ML-r2SCAN gives Hf3Ti3Sn2O16 (P1, #1) a G of 81 GPa.